Nb₃Sn₂P₉PbO₃₆ (space group P1̄) by ML-DFT-r2SCAN => mean longitudinal polar phonon 70.6 meV
PtOS (space group P1) by ML-r²SCAN+rVV10 and r²SCAN => mean longitudinal polar phonon 56.2 meV
Ge₂SeS₂ (space group Cc) by ML-r²SCAN+rVV10 and r²SCAN => mean longitudinal polar phonon 29.8 meV
strontium selenate (SrSeO₄) (space group I4₁/a) by ML-DFT-r2SCAN => mean longitudinal polar phonon 43.5 meV
Gd₂SiO₄(CN₂) (space group P2₁/c) by ML-DFT-r2SCAN => mean longitudinal polar phonon 55.7 meV
BaSrZr₂N₄ (space group P4mm) by ML-DFT-r2SCAN => mean longitudinal polar phonon 51.9 meV
Tl2SCl6 (space group P21/c) by ML-r²SCAN+rVV10 and r²SCAN => mean longitudinal polar phonon 19.0 meV
magnesium dititanate (MgTi₂O₅) (space group C2/m) by ML-DFT-r2SCAN => mean longitudinal polar phonon 86.6 meV